Surrogate-model predictions

[ML-HSE06] alpha-Al₂O₃ (space group R3̄c), Mg(Al)-Mg(Al) complex (remark: shallow levels aren't counted): (0/−1) CTL above the VBM = 0.9 eV
[ML-estimated HSE06] wurtzite AlN (space group P63mc), Mn on Al's site next to interstitial Li (remark: shallow levels aren't counted): (+3/+2) CTL above the VBM = 0 eV
[estimated HSE06] monoclinic HfO₂ (space group P2₁/c), Fe(Hf)-Ti(Hf) complex (remark: shallow levels aren't counted): (+1/0) CTL above the VBM = 0.72 eV
[ML-HSE06] alpha-quartz SiO₂, As(Si)-Sb(Si) complex (remark: shallow levels aren't counted): (+2/0) CTL above the VBM = 2.92 eV
[ML-HSE06] beta-Si₃N₄, Hf(Si)-Nb(Si) complex (remark: shallow levels aren't counted): (0/−1) CTL above the VBM = 3.91 eV